Machine-learning estimates, not calculations

With ML-estimated HSE06, we obtain for a complex of Hf replacing an Al atom and Y replacing an Al atom in α-Al2O3 (remark: shallow levels aren't counted) a ε(0/-1) − E_V of 7.06 eV.